Machine-learning estimates, not calculations

CuAu-I ordered GaInAs2 (P-4m2, tetragonal), Na_Ga–Zn_Ga center, chemically ordered alloy by ML-predicted HSE06 (remark: shallow levels aren't counted) => trap level E_t − E_v (−1/−2) 0.36 eV
wurtzite beryllia, Cu_Be–F_i center by surrogate HSE06 => E_b for Cu_Be× + F_i× ⇌ (Cu_Be–F_i)× (isolated defects minus complex) 0.92 eV